A fitted model's guesses (not calculations):

amorphous Nb0.8Hf0.2O2.4 on GaSb / ML-r2SCAN with hybrid band edges (remark: a learned potential made the glass; this method failed a lab check) / conduction band offset (CBO, Nb0.8Hf0.2O2.4 relative to GaSb) 0.86 eV